Machine-learning estimates, not calculations

Calculations on substitutional Ta on the Hf sublattice beside P on the Hf site in monoclinic HfO2 (P21/c) with ML-predicted HSE06 (remark: shallow levels aren't counted) yield a CBM-referenced depth of ε(-1/-2) of 0.84 eV.
With ML-predicted HSE06, we obtain for a complex of a P-on-Al substitution and interstitial vanadium in θ-Al2O3 (C2/m) (remark: shallow levels aren't counted) a transition level below conduction band (+2/+1) of 3.25 eV.